Q: What does ML-r²SCAN+rVV10 give for NaAg2AsS4 [I-4]?
A: The estimated least direct gap is 1.4 eV.

Task: estimate the ML-r2SCAN result for ZnSb4 [Immm].
Answer: cohesive energy 2.3 eV/atom

Q: What does ML-r2SCAN give for Au4RhPt2ScCa12 [Pmm2]?
A: The density is 5.4 g/cm³.

Task: estimate the ML-r²SCAN+rVV10 result for ZrHfAs4S14 [Fddd] (calculated at 300 K).
Answer: heat capacity weighted anharmonic linewidth percent of frequency 2.2

Q: What does ML-r²SCAN with spin–orbit coupling give for Na4HfO4 [P-1]?
A: The conduction spin splitting coefficient α is 0.000 eV Å.

Q: What does ML-r2SCAN give for Ca48Sc7Hg8Au [R-3]?
A: The mean interband ε2 from 800 to 2500 nm is 37.

Q: What does ML-r2SCAN give for CoIrSi [Pmmn]?
A: The cohesive energy is 5.9 eV/atom.

Task: estimate the ML-r²SCAN+rVV10 result for Pt2AlSr8 [C2/m].
Answer: resistivity times mean free path 40 ×10⁻¹⁶ Ω m²

Task: estimate the ML-r2SCAN result for La2Co12P7 [P-6].
Answer: log moment slope with log volume 1.5

Q: What does ML-r²SCAN with spin–orbit coupling give for InRb3S3 [C2/m]?
A: The valence spin splitting is 0.0 meV.

Q: What does ML-r2SCAN give for Bi2AuY [Cmcm]?
A: The universal anisotropy index is 1.2.

Q: What does ML-r2SCAN give for Sn2Cu2PdMgSr3 [Amm2]?
A: The reflectance (dip in reflectance) is 43 %.